Predictions of a model fitted to DFT for known or invented materials.

Compound; Space group; Theory; Shear modulus [GPa]
Ti3Rh2Pt; #123; ML-r2SCAN; 71
TiPdGeAg; #107; ML-r2SCAN; 40
La4AgN2O; #187; ML-r2SCAN; 28
TaInCoGe2Mo; #69; ML-r2SCAN; 74